At the ML-r²SCAN level, CrTiSi (P4/nmm, tetragonal) (remark: without LO-TO splitting) shows a highest phonon wavenumber at q = 0 (without LO–TO splitting) of 410 cm^-1.
At the ML-r²SCAN level, MnZnSi$_{5}$Sn$_{5}$F$_{16}$ (P$\bar{6}$c2, hexagonal) (remark: without LO-TO splitting) shows a highest phonon wavenumber at q = 0 (without LO–TO splitting) of 742 cm^-1.
According to ML-r²SCAN+U, fergusonite CeNbO$_{4}$ (remark: without LO-TO splitting) has a highest phonon wavenumber at q = 0 (without LO–TO splitting) of 796 cm^-1.
According to ML-r²SCAN, CuTiCrS$_{4}$ (Imma, orthorhombic) (remark: without LO-TO splitting) has a highest phonon wavenumber at q = 0 (without LO–TO splitting) of 394 cm^-1.